Calculated results with some random noise added

We ran approximate HSE06 on Mg on Hf's site next to Ta on Hf's site in HfO2 [Pca21] and found that its binding energy (positive if they attract) (Mg_Hf(-2) + Ta_Hf(+1) → Mg_Hf–Ta_Hf(-1)) is 0.29 eV.